ML estimates for materials that may not exist.

formula  space group  functional  formation energy [eV/atom]
Cs₄Ta₂Pd₃Zn₂S₇  Cm  ML-r2SCAN+rVV10  -1.1